Approximate values: calculated results with some random noise added.

For a system consisting of substitutional Al on the Si site at the GaP/Si(001) interface (sheet concentration of 1.69×10¹⁴ atoms/cm²), the approximate r2SCAN meta-GGA energy of segregation from the silicon interior to the interface is -1.09 eV.
We consider substitutional Mg on Ge or Si sites at the Ge/Si(110) interface (sheet concentration of 0.8×10¹⁴ atoms/cm²), for which the approximate r2SCAN meta-GGA energy of segregation from the germanium interior to the interface is about 0.09 eV.
What does approximate HSE06 hybrid DFT give for the energy of segregation from the silicon interior to the interface of magnesium occupying Ge or Si lattice sites at the interface of Si0.5Ge0.5 on (001)-oriented silicon (sheet concentration of 1.69×10¹⁴ atoms/cm²) (remark: the alloy is an ordered stand-in)? about -0.5 eV.
As for the copper interstitial at the interface between Al0.5Ga0.5As and the GaAs(001) substrate (sheet concentration of 1.56×10¹⁴ atoms/cm²), the bulk-to-interface segregation energy ΔE_seg (Al0.5Ga0.5As bulk reference) with approximate r2SCAN meta-GGA comes out at 0.00 eV.
The entry for substitutional Zn on Ge or Si sites at the Ge/Si(110) interface (sheet concentration of 1.59×10¹⁴ atoms/cm²) records the approximate HSE06 hybrid DFT energy of segregation from the silicon interior to the interface as about -0.9 eV.
Approximate r2SCAN meta-GGA predicts the bulk-to-interface segregation energy ΔE_seg (Si0.5Ge0.5 bulk reference) for boron occupying Ge or Si lattice sites at the interface of Si0.5Ge0.5 on (111)-oriented silicon (sheet concentration of 0.65×10¹⁴ atoms/cm²) (remark: the alloy is an ordered stand-in) to be about 0.07 eV.
Result for Sn replacing Ga or In at the interface of In0.25Ga0.75As grown on GaAs(001) (sheet concentration of 0.78×10¹⁴ atoms/cm²), approximate r2SCAN meta-GGA level, bulk-to-interface segregation energy ΔE_seg (In0.25Ga0.75As bulk reference): 0.02 eV.
Our approximate r2SCAN meta-GGA estimate of the bulk-to-interface segregation energy ΔE_seg (Si0.25Ge0.75 bulk reference) for the Cu interstitial at the interface between the Ge layer and the underlying Si0.25Ge0.75(001) (sheet concentration of 0.79×10¹⁴ atoms/cm²) (remark: another sort of site lies lower; the alloy is an ordered stand-in) is 0.1 eV.
At the approximate r2SCAN meta-GGA level, the bulk-to-interface segregation energy ΔE_seg (Al0.25Ga0.75N bulk reference) for the copper interstitial at the interface between Al0.25Ga0.75N and the GaN(0001) substrate (sheet concentration of 0.95×10¹⁴ atoms/cm²) is about 0.0 eV.
As for Be_Al, Be_Ga or Be_In at the In0.5Al0.5P/In0.5Ga0.5P(001) interface (sheet concentration of 0.78×10¹⁴ atoms/cm²), the bulk-to-interface segregation energy ΔE_seg (In0.5Al0.5P bulk reference) with approximate r2SCAN meta-GGA comes out at -0.1 eV.
What does approximate r2SCAN meta-GGA give for the bulk-to-interface segregation energy ΔE_seg (AlAs bulk reference) of N replacing As at the interface between AlAs and the GaAs(001) substrate (sheet concentration of 0.78×10¹⁴ atoms/cm²)? 0.0 eV.
What does approximate HSE06 hybrid DFT give for the bulk-to-interface segregation energy ΔE_seg (In0.5Al0.5As bulk reference) of Sc_Al, Sc_Ga or Sc_In at the In0.5Al0.5As/In0.5Ga0.5As(001) interface (sheet concentration of 1.44×10¹⁴ atoms/cm²)? about 0.1 eV.
If approximate r2SCAN meta-GGA is used for Mg in place of Ga or In at the interface of In0.25Ga0.75N on GaN(0001) (2.85×10¹⁴ per cm²), the resulting bulk-to-interface segregation energy ΔE_seg (In0.25Ga0.75N bulk reference) is 0.01 eV.
